Estimated by a model fitted to DFT

[surrogate HSE06] Si2N2O in Cmc21, Ca_Si-C_i pair: neutral binding energy = 3.68 eV
[ML-HSE06] zinc-blende ZnTe, Cl_Te-Sr_Zn complex: binding energy of the complex formed via Cl_Te(+1) + Sr_Zn(0) → Cl_Te–Sr_Zn(+1) = 0.58 eV